Surrogate-model predictions

Fm-3m DyH2(111) on Pm-3m TbHg(100) / ML-r²SCAN+rVV10 / work of separation W_sep: 1.63 J m-2
Fm-3m Au(110) on P63/mmc Ti3Al(20-21) / ML-r²SCAN+rVV10 / work of separation W_sep: 3.78 J m-2
V5Si3(110) grown on Sb(01-15) / ML-r²SCAN+rVV10 / work of separation W_sep: 2.65 J m-2
P4/nmm Ta2Se(001) on Pnma CaTiO3(010) / ML-r²SCAN+rVV10 (remark: this method failed a lab check: work of separation) / work of separation W_sep: 0.44 J m-2
HfIr3(111) grown on tetragonal MoO2(101) / ML-r²SCAN+rVV10 / work of separation W_sep: 3.39 J m-2
NdGa2(0001) grown on V2B3(010) / ML-r²SCAN+rVV10 / work of separation W_sep: 3.53 J m-2
ZnIn2Se4(100) grown on KTaO3(110) / ML-r²SCAN+rVV10 / work of separation W_sep: 0.32 J m-2
Ni3S2(01-12) grown on Bi2Se3(0001) / ML-r²SCAN+rVV10 (remark: this method failed a lab check: work of separation) / work of separation W_sep: 1.14 J m-2
TiO2(101) (I41/amd) grown on cubic GeTe(110) / ML-r²SCAN+rVV10 / work of separation W_sep: 0.36 J m-2
tetragonal MoO2(101) grown on SrTl(111) / ML-r²SCAN+rVV10 / work of separation W_sep: 1.99 J m-2
cubic CdS(110) grown on Li2Te(110) / ML-r²SCAN+rVV10 / work of separation W_sep: 0.44 J m-2
VIr3(100) grown on VNi3(112) / ML-r²SCAN+rVV10 / work of separation W_sep: 5.67 J m-2